* MnNiSb₂ (space group P3̄m1): ML-r2SCAN ħω_p (max) 4.81 eV